ZrS2 monolayer supported on HfSiS by ML-r2SCAN+rVV10 -> unrelaxed work of adhesion 0.3 J m⁻²
MoLa2O6 (space group C2/c) by ML-r2SCAN -> static dielectric constant 18
Nb3Na5Se6(0001) slab (space group P31m) by ML-r2SCAN+rVV10 -> surface energy σ 0.5 J m⁻²
NH4BVO4F (space group Cc) by ML-r2SCAN+rVV10 -> conduction-band effective mass 5 m_e
Zn3CuAg (space group I4mm) by ML-r2SCAN -> E_form 0.0 eV/atom
HgNa2GeS2Se2 (space group P2), V_S center, in the growth that favours it most by ML-r2SCAN+rVV10 with HSE06 band edges (remark: further charges may be stable) -> midgap formation energy 1.1 eV
Ga2AgLa6(103) slab (space group Immm) by ML-r2SCAN -> workfunction 3.0 eV
BiSc9Hf2P4S9 (space group P3m1) by ML-r2SCAN -> predicted band gap 0.0 eV
AlxGa1−xAs (x = 0.375)/InxAl1−xP (x = 0.5) heterostructure on a (001) In0.25Al0.75As substrate by ML-HSE06 + spin-orbit coupling (remark: this method failed a lab check) -> valence band offset (Al0.375Ga0.625As relative to In0.5Al0.5P) 0.6 eV
SrAuTaO5 (space group P-1) by ML-r2SCAN -> predicted band gap 1.9 eV
HgLaSrGe2 (space group C2/m), interchange of one Sr atom and one La atom, charge: 0 by ML-r2SCAN -> ΔE for site exchange of a nearby atom pair 0.2 eV
Hf4Y3Na3C2O18 (space group Pmc2_1) by ML-r2SCAN, quasi-harmonic to first order -> direction-averaged linear expansion coefficient αL(300 K) computed with the r2SCAN functional 8 ppm/K